crystal  functional  remark  result
amorphous La43Ge36Al21 oxynitride with 38% N  ML-r²SCAN  a learned potential made the glass  predicted bandgap with tail states 2.85 eV
a-Si28Al4.8Ti1.4O65.9  ML-r²SCAN  a learned potential made the glass  predicted bandgap with tail states 3.68 eV
a-GeAsS (atomic ratio Ge:As:S = 41:13:46)  ML-r2SCAN+D3  a learned potential made the glass  predicted E_g excluding tail states 1.63 eV
a-GeTeS (atomic ratio Ge:Te:S = 20:27:53)  ML-HSE06  a learned potential made the glass  predicted E_g excluding tail states 2.12 eV